Values estimated by a neural network for real and hypothetical materials (not calculations):

InP(110) with a ZrRh3 overlayer
functional: ML-r2SCAN with HSE06 band edges
remark: this method failed a lab check
electron barrier: 0.37 eV

diamond(110) with a Rh3Se8 overlayer
functional: ML-r2SCAN with HSE06 band edges
remark: this method failed a lab check
electron barrier: 3.70 eV

AlGaN2(10-10) with a Cu overlayer
functional: ML-r2SCAN with HSE06 band edges
remark: this method failed a lab check
electron barrier: 2.17 eV

AlN(000-1) with a TiPt8 overlayer
functional: ML-r2SCAN with HSE06 band edges
remark: this method failed a lab check
electron barrier: 2.63 eV

NbCrN on AlN(0001)
functional: ML-r2SCAN with HSE06 band edges
remark: this method failed a lab check
electron barrier: 2.95 eV

InP(001) with a LaOs2 overlayer
functional: ML-r2SCAN with HSE06 band edges
remark: this method failed a lab check
electron barrier: 0.03 eV

CdZnTe2(001) with a TiAl3 overlayer
functional: ML-r2SCAN with HSE06 band edges
remark: this method failed a lab check
electron barrier: 0.59 eV

Si(001) with a Nb2AlC overlayer
functional: ML-r2SCAN with HSE06 band edges
remark: this method failed a lab check
electron barrier: 0.29 eV

Ge(110) with an YAu overlayer
functional: ML-r2SCAN with HSE06 band edges
remark: this method failed a lab check
electron barrier: 0.48 eV

ZnS(110) with a V3Pd overlayer
functional: ML-r2SCAN with HSE06 band edges
remark: this method failed a lab check
electron barrier: 1.19 eV

CdSe(0001) with a Mn5Si3 overlayer
functional: ML-r2SCAN with HSE06 band edges
remark: this method failed a lab check
electron barrier: -0.30 eV

NiAs on ZnO(000-1)
functional: ML-r2SCAN with HSE06 band edges
remark: this method failed a lab check
electron barrier: 0.47 eV

SiGe(110) with a ScPd overlayer
functional: ML-r2SCAN with HSE06 band edges
remark: this method failed a lab check
electron barrier: 0.52 eV

GaN(000-1) with a Ti2Pd3 overlayer
functional: ML-r2SCAN with HSE06 band edges
remark: this method failed a lab check
electron barrier: 0.85 eV

AlAs(001) with a LaCu2 overlayer
functional: ML-r2SCAN with HSE06 band edges
remark: this method failed a lab check
electron barrier: 0.48 eV

ScSb on AlGaN2(10-10)
functional: ML-r2SCAN with HSE06 band edges
remark: this method failed a lab check
electron barrier: 1.66 eV

Ge(001) with a TiNi overlayer
functional: ML-r2SCAN with HSE06 band edges
remark: this method failed a lab check
electron barrier: 0.43 eV

ZrVSi on AlGaN2(000-1)
functional: ML-r2SCAN with HSE06 band edges
remark: this method failed a lab check
electron barrier: 1.94 eV

Hf5Sn3 on c-BN(110)
functional: ML-r2SCAN with HSE06 band edges
remark: this method failed a lab check
electron barrier: 3.03 eV

IrSn on Si(001), with segregated Pt
functional: ML-r2SCAN with HSE06 band edges
remark: this method failed a lab check
electron barrier: 0.71 eV

Nb2AlC on AlGaN2(0001)
functional: ML-r2SCAN with HSE06 band edges
remark: this method failed a lab check
electron barrier: 1.63 eV

BP(110) with a TiRe overlayer
functional: ML-r2SCAN with HSE06 band edges
remark: this method failed a lab check
electron barrier: 1.16 eV

BeTe(001) with a Zr6FeAl2 overlayer
functional: ML-r2SCAN with HSE06 band edges
remark: this method failed a lab check
electron barrier: 1.55 eV

ZnTe(001) with a ScCu2Ga overlayer
functional: ML-r2SCAN with HSE06 band edges
remark: this method failed a lab check
electron barrier: 0.82 eV